# Estimates from a network trained on simulations for possibly hypothetical materials

ML-r2SCAN+rVV10 gives K3SbTe4 (P-1) an elastic shear modulus of 6.1 GPa. ML-PBEsol predicts that La3Ga5O12 (Ia-3d) has an elastic shear modulus of 71 GPa. ML-r²SCAN gives ScHf2N (R3m) an elastic shear modulus of 80 GPa. ML-r²SCAN gives Ba6RhPd (P-31c) an elastic shear modulus of 7.5 GPa.